Values estimated by a neural network for known or invented materials

BaSb₂Sr₂ (P3̄m1), (101̄0) face, from the bulk band edges | ML-HSE | ionization energy 3.2 eV